Rough figures, taken from calculations and perturbed at random.

As for the vacancy–Ag complex (VTe–AgCd) in CdTe, the binding energy (positive if they attract) (between neutral defects) with approximate HSE06 comes out at 2.1 eV.
In the approximate HSE06 description of the C–C complex (CO–CO) in baddeleyite (ZrO2) (remark: a level of C_O–C_O may be missing), the binding energy (positive if they attract) (between neutral defects) is 4.78 eV.
Within the approximate HSE06 approximation, the binding energy (positive if they attract) (between neutral defects) for the N–Ga complex (N_i–Ga_Al) in AlN takes the value -0.06 eV.
The binding energy (positive if they attract) (between neutral defects) for the Nb–Na complex (NbTi–NaSr) in tetragonal SrTiO3 (#140) (remark: sensitive to the host's soft mode; the perfect host can distort, which the reference lacks), according to approximate HSE06, is 3.45 eV.
Within the approximate HSE06 approximation, the binding energy (positive if they attract) (between neutral defects) for the vacancy–Ta complex (VO–TaHf) in monoclinic ordered Hf0.5Zr0.5O2 (#7, chemically ordered alloy) takes the value 0.36 eV.
Based on approximate HSE06, the binding energy (positive if they attract) (between neutral defects) for F on O's site next to Si on Zn's site in wurtzite ZnO (P63mc) is estimated at about -1.0 eV.
For a system consisting of the Si–Be complex (SiIn–BeIn) in InP, the approximate HSE06 binding energy (positive if they attract) (between neutral defects) is about 1.26 eV.
We report the approximate HSE06 binding energy (positive if they attract) (between neutral defects) for Ga on Si's site next to interstitial Cu in alpha-quartz SiO2 (P3221) as 6.25 eV.
Within the approximate HSE06 approximation, the binding energy (positive if they attract) (between neutral defects) for the vacancy–Te complex (VIn–TeAs) in CuAu-I ordered In0.5Ga0.5As (chemically ordered alloy) (remark: v_In can rearrange into a lower defect) takes the value 1.6 eV.
Estimated binding energy (positive if they attract) (between neutral defects) for the H–Ga complex (H_i–Ga_Si) in zincblende Si0.5Ge0.5 (#216, chemically ordered alloy) (approximate HSE06): 1.62 eV.
System: the vacancy–F complex (VO–FO) in bixbyite In2O3 (#206); functional: approximate HSE06; binding energy (positive if they attract) (between neutral defects): 0.3 eV.
The approximate HSE06 binding energy (positive if they attract) (between neutral defects) for the H–Si complex (H_i–Si_Al) in AlAs is 2.3 eV.
Approximate HSE06 predicts the binding energy (positive if they attract) (between neutral defects) for the vacancy–Sr complex (VAl–SrLa) in rhombohedral LaAlO3 (remark: the host may rearrange around Sr_La–v_Al(0)) to be about 1.4 eV.
